Li₂SrPbV₂O₈ [P4̄]
functional: ML-HSE06
low-frequency dielectric constant: 17

indium gallium nitride (In₂GaN₃) [Cmc2₁]
functional: ML-r²SCANh
low-frequency dielectric constant: 12

potassium titanium nickel oxide (K₂TiNi₃O₆) [Fmmm]
functional: ML-r2SCAN
low-frequency dielectric constant: 13

sodium tantalum oxide (NaTaO₃) [R3̄]
functional: ML-r2SCAN
low-frequency dielectric constant: 12